Machine-learning estimates, not calculations

We ran ML-r²SCAN+rVV10 on Pnma BiF3(100)/F-43m CuI(111)B and found that its ideal work of separation (W_sep) is 0.4 J/m^2.